Predictions of a model fitted to DFT (not calculations)

Tl and Sr on each other's sites in monoclinic NpSrTl2S4 (No. 10) (charge: 0) was studied in ML-r2SCAN+rVV10, where its energy required to interchange two atoms on nearby lattice sites equals 0.5 eV.
Within ML-r2SCAN meta-GGA, Sn and Nb on each other's sites in monoclinic SnNb2Hf9O27 (No. 15) (charge: 0) is found to have an energy required to interchange two atoms on nearby lattice sites of 0.0 eV.
Bi and Sb on each other's sites in monoclinic Ba5Sb5Bi2 (No. 12) (charge: 0) was studied in ML-r2SCAN+rVV10, where its energy required to interchange two atoms on nearby lattice sites equals 0.0 eV.
Al and In on each other's sites in orthorhombic ordered In0.5Al0.5P (No. 33) (charge: 0) was studied in ML-r2SCAN meta-GGA, where its energy required to interchange two atoms on nearby lattice sites equals 0.1 eV.